Estimated by a model fitted to DFT

formula  theory  remark  work of separation [J m⁻²]
AlNbO4(001) on ScTaO4(11-1)  estimated r2SCAN+rVV10  -  1.35
Ni3Si(110) on cubic CdS(110)  estimated r2SCAN+rVV10  this method failed a lab check: work of separation  2.12
NbIr3(111) on Pd(111)  estimated r2SCAN+rVV10  -  5.01
Zr2InN(0001) on HfB2(0001)  estimated r2SCAN+rVV10  -  7.81
BaSe(100) on Li2ZrF6(10-10)  estimated r2SCAN+rVV10  -  0.61
Imm2 Cu2SnTe3(010) on Fm-3m TaN(100)  estimated r2SCAN+rVV10  -  0.96
TaSi2(0001) on Co2MnGe(111)  estimated r2SCAN+rVV10  -  4.73
TbMg(110) on hexagonal CdSe(11-20)  estimated r2SCAN+rVV10  this method failed a lab check: work of separation  1.54
TiAl3(101) on Na(110)  estimated r2SCAN+rVV10  -  1.27
Cr3C2(001) on Nd2O3(0001)  estimated r2SCAN+rVV10  this method failed a lab check: work of separation  1.93
YAg(110) on NiAl(110)  estimated r2SCAN+rVV10  -  2.6
Al(001) on PdCoO2(01−12) (delafossite structure)  estimated r2SCAN+rVV10  this method has passed no lab check, and failed one on pairs that react  2.81
Ni3B(011) on Hf5Te4(110)  estimated r2SCAN+rVV10  -  2.47
PtCoO2(01-12) on BaPdS2(110)  estimated r2SCAN+rVV10  this method failed a lab check: work of separation  1.39
P-421m BaTe3(100) on R-3m Sr2NBr(0001)  estimated r2SCAN+rVV10  -  0.34
Ce(111) on TaN-ended TaN(0001) (ε-TaN structure)  estimated r2SCAN+rVV10  this method has passed no lab check, and failed one on pairs that react  3.71
KCl(100) on Rb2SnCl6(100)  estimated r2SCAN+rVV10  -  0.15
Pd4Se(001) on cubic BN(100)  estimated r2SCAN+rVV10  this method failed a lab check: work of separation  3.8
Pb(100) on Ta2GaC(0001)  estimated r2SCAN+rVV10  -  2.54
MoP(10-11) on BeO(10-10)  estimated r2SCAN+rVV10  this method failed a lab check: work of separation  1.55
YPO4(100) on KAuO2(011)  estimated r2SCAN+rVV10  -  0.68
fcc Co(100) on ZnSb(100)  estimated r2SCAN+rVV10  this method failed a lab check: work of separation  2.55
I4/mmm ZrAl3(101) on Fm-3m Li2Te(111)  estimated r2SCAN+rVV10  this method failed a lab check: work of separation  0.71
Zr2Si(101) on AgGaS2(110)  estimated r2SCAN+rVV10  this method failed a lab check: work of separation  2.26
Ga(010) on W-ended WC(0001) (tungsten carbide structure)  estimated r2SCAN+rVV10  this method has passed no lab check, and failed one on pairs that react  3.57
CoB(210) on Pd3Sn(100)  estimated r2SCAN+rVV10  -  3.92
hexagonal La(0001) on Fe(100)  estimated r2SCAN+rVV10  -  2.91
HfSiS(001) on W2C(111)  estimated r2SCAN+rVV10  -  2.02
Ag(100) on AlP(100)  estimated r2SCAN+rVV10  this method failed a lab check: work of separation  1.34
Pm-3m NdCd(110) on R3c BiFeO3(11-20)  estimated r2SCAN+rVV10  this method failed a lab check: work of separation  3.51
Ni3S2(10-11) on RuS2(100)  estimated r2SCAN+rVV10  this method failed a lab check: work of separation  1.76
Nb5Ge3(110) on LaMg3(110)  estimated r2SCAN+rVV10  -  2.62